According to ML-r2SCAN with HSE06's shift, a-Se0.75Ga0.14In0.11 (remark: a learned potential made the glass; this method failed a lab check) has a predicted Tauc band gap of 1.3 eV. According to ML-HSE06 hybrid DFT, MgCdTeS (R3m) has a high-frequency dielectric constant ε_∞ of 5.4. According to ML-r2SCAN with HSE06 band edges, a TaNi3 contact on ZnO(10-10) (remark: this method failed a lab check) has an n-type SBH of -0.1 eV. At the ML-r2SCAN with HSE06 band edges level, a Sc5Sn3 contact on Ga2AsP(001) (remark: this method failed a lab check) shows an n-type SBH of 0.8 eV.